At the ML-DFT-r2SCAN level, caesium aluminate (space group Fd-3m) shows an energy offset between the first and second valence bands of 0.000 eV. At the ML-r2SCAN+rVV10 level, the (01-12) surface of Pb3Bi2Po2S4 (space group R-3m) (from the bulk band edges) shows an electron affinity (EA) of 4.01 eV. According to ML-r2SCAN and HSE06, La3FeGaSe7 (space group P63) has an ionic dielectric constant of 11.2. At the ML-r2SCAN+U level, Co2O5Nb (space group C2/c) shows a Js of 0.002 T. At the ML-DFT-r2SCAN level, Mg23Mn6N (space group Fm-3m) shows a longitudinal speed of sound of 5.94 km s⁻¹. According to ML-r2SCAN+rVV10 shifted to the HSE06 gap, ScAgTe2 (space group Pm) has an optical anisotropy Δn (589 nm) of 0.55. According to ML-DFT-r2SCAN, Al5RhNd (space group P4/mmm) has a visible transmittance T_vis at a film thickness of 10 nm of 24.4 %. At the ML-DFT-r2SCAN level, Rh2YGa3O9 (space group P-3m1) shows a D_calc of 6.48 g/cm3.